Machine-learning estimates, not calculations

Formula	Symmetry	System	Functional	Migration barrier [eV]
corundum Al₂O₃	R3̄c	diffusion of interstitial nitrogen, q = +1	ML-HSE	2.89
tetragonal ZrO₂	P4₂/nmc	diffusion of interstitial carbon, q = -2	ML-estimated r²SCAN	1.52
bixbyite Sc₂O₃	Ia3̄	diffusion of interstitial boron, q = -1	ML-HSE	2.18
rhombohedral YOF	R3̄m	diffusion of interstitial hafnium, q = +2	ML-estimated r²SCAN	1.88
3C-SiC	F4̄3m	silicon-vacancy-assisted migration of silicon-site tin, q = 0	surrogate r²SCAN	5.72
bixbyite Y₂O₃	Ia3̄	yttrium-vacancy-assisted migration of yttrium-site arsenic, q = -1	ML-r²SCAN	2.74
wurtzite BeO	P6₃mc	diffusion of interstitial titanium, q = +1	estimated r²SCAN	1.5
GaSb	-	gallium-vacancy-assisted migration of gallium-site strontium, q = -2	ML-predicted r²SCAN	2.12